Task: estimate the ML-r²SCAN result for Mn1 Pb8 (space group I4/mmm, No. 139).
Answer: predicted VBM–CBM gap 0.00 eV

Q: What does ML-r2SCAN on a learned potential's paths give for vacancy-mediated W self-diffusion in O6 Tl2 W1 (space group P2_1/c, No. 14) (ion charge: 1, path: the easiest)?
A: The barrier height for migration is 2.42 eV.

Task: estimate the ML-r2SCAN+rVV10 result for Cs1 Nb2 Se3 (space group Cmcm, No. 63).
Answer: K0 51.6 GPa

Task: estimate the ML-r²SCAN result for Ba5 Cr3 Ni10 O20 (space group Fm-3m, No. 225).
Answer: formation energy from the elements -1.88 eV/atom

Q: What does ML-r2SCAN+rVV10 give for the MoSSe monolayer (Se side down)/Ta2Se interface?
A: The unrelaxed work of separation W_sep is 0.34 J/m².

Task: estimate the ML-r²SCAN result for P2 S1 Y4 (space group R-3m, No. 166).
Answer: K0 74 GPa

Q: What does ML-r2SCAN+rVV10 with HSE06 band edges give for a film of Pm-3m TiRu (100) on Pnma CaMnO3 (100) (remark: this method failed a lab check)?
A: The n-type Schottky barrier is -0.20 eV.

Task: estimate the ML-DD-RSH-CAM result for a S vacancy in S3 Sn1 (space group P-42_1m, No. 113) (remark: further charges may be stable).
Answer: (0/+1) donor level above the valence band 0.65 eV

Task: estimate the ML model of a dielectric-dependent hybrid with spin–orbit coupling result for Na0.5K0.5TaO3/Ag0.5K0.5NbO3 on a (001) Sr0.5Pb0.5ZrO3 substrate (remark: this method failed a lab check).
Answer: conduction band offset ΔEc (positive if lower in K0.5Na0.5TaO3) -0.67 eV

Q: What does ML-r2SCAN+rVV10 with HSE06 band edges give for the YVO4 (100)/Zn (0001) interface?
A: The n-type Schottky barrier is 0.29 eV.

Q: What does ML-r²SCAN give for Ca1 Cu1 F6 Rh1 (space group P4_2nm, No. 102)?
A: The electron effective mass m* is 3.3 m₀.

Q: What does ML-r2SCAN with hybrid band edges give for an a-Al0.7P0.3O1.8 gate dielectric on 4H-SiC (remark: a learned potential made the glass; this method failed a lab check)?
A: The conduction band offset (Al0.7P0.3O1.8 minus 4H-SiC) is 2.14 eV.

Task: estimate the ML-r2SCAN+rVV10 with HSE06 band edges result for a film of Fm-3m TiN (100) on Pmc2_1 InGaN2 (100) [wurtzite (11-20)] (remark: this method failed a lab check).
Answer: n-type Schottky barrier -0.19 eV

Task: estimate the ML-r²SCAN result for Ge3 N5 Sc1 (space group Pnma, No. 62).
Answer: K0 146 GPa

Q: What does ML-r2SCAN+rVV10 with HSE06 band edges give for Fm-3m MgO (100) on a P4/nmm LaOCl (001) substrate?
A: The valence band offset ΔEv (positive if lower in LaOCl) is 2.07 eV.

Task: estimate the ML-r2SCAN+rVV10 result for Al9 As10 Be1 Cd2 Sb5 Sn3 (space group P-1, No. 2).
Answer: electron effective mass m* 0.263 m₀

Task: estimate the ML-HSE result for S-site N in silicon disulfide (space group I-42d, No. 122) (remark: further charges may be stable).
Answer: (−1/0) acceptor level above the valence band 1.02 eV

Task: estimate the ML-r2SCAN+rVV10 with HSE06 band edges result for a H vacancy in C10H18Fe2O8Mg (space group P2_1/c, No. 14) (remark: further charges may be stable).
Answer: (0/+1) donor level above the valence band 0.72 eV

Q: What does an ML model of a dielectric-dependent hybrid with spin–orbit coupling give for β-Al0.25In0.25Ga1.5O3/β-Al1.5In0.25Ga0.25O3 on a (−201) β-Al0.5Ga1.5O3 substrate (remark: this method failed a lab check)?
A: The conduction band offset ΔEc (positive if lower in β-Al0.25In0.25Ga1.5O3) is 0.90 eV.

Task: estimate the ML-HSE06 with spin–orbit coupling result for ZnTe/Hg0.1875Cd0.8125S0.375Se0.625 on a (110) GaSb substrate (remark: this method failed a lab check).
Answer: conduction band offset ΔEc (positive if lower in ZnTe) -1.56 eV

Q: What does ML-r²SCAN give for RbSrIO3 (space group P21/c)?
A: The predicted VBM–CBM gap is 3.12 eV.

Task: estimate the ML-r2SCAN+rVV10 result for Ba1 Bi1 Br6 Rb1 (space group P-1, No. 2).
Answer: formation energy from the elements -1.64 eV/atom

Task: estimate the ML-r²SCAN result for the (001) facet of manganese monoboride (space group I4_1/amd, No. 141).
Answer: surface formation energy 2.52 J/m²

Q: What does ML-r2SCAN+rVV10 with HSE06 band edges give for La-site Zr in Au3 Bi4 La3 (space group I-43d, No. 220) (remark: further charges may be stable)?
A: The (−1/0) acceptor level above the valence band is 0.81 eV.

Task: estimate the ML-r²SCAN result for the (0001) facet of O6 Se1 Sn1 Sr1 (space group P312, No. 149).
Answer: ionization energy 4.57 eV

Task: estimate the ML-r²SCAN result for the (130) facet of Si3 V1 Y2 (space group Pbam, No. 55).
Answer: surface formation energy 1.44 J/m²

Q: What does ML-r2SCAN+rVV10 give for a-Hf79H21 (2.713 g/cc) (remark: a learned potential made the glass)?
A: The ΔEf is 0.07 eV/atom.

Task: estimate the ML-r2SCAN with HSE06's shift result for amorphous Si62Ca22Mg16 oxynitride with 47% N (remark: a learned potential made the glass; this method failed a lab check).
Answer: predicted Tauc gap 5.00 eV

Task: estimate the ML-r2SCAN+rVV10 result for defect chalcopyrite cobalt thiogallate.
Answer: formation energy from the elements -0.73 eV/atom

Q: What does ML-r2SCAN+rVV10 give for amorphous P85Al8Cu7 oxide (remark: a learned potential made the glass)?
A: The tensile modulus is 56 GPa.

Q: What does ML-r2SCAN with hybrid band edges give for an a-Mg0.6La0.4O1.2 gate dielectric on WS2 monolayer (remark: a learned potential made the glass; this method failed a lab check)?
A: The conduction band offset (Mg0.6La0.4O1.2 minus WS2) is 3.19 eV.

Task: estimate the ML-r2SCAN+rVV10 result for Pm-3n W (100) grown on Fm-3m LaS (100) (remark: this method failed a lab check).
Answer: work of separation 2.35 J/m²